Q: What does an ML model of a learned potential give for amorphous Si85Sr15 oxynitride with 7% N?
A: The density is 2.65 g/cm3.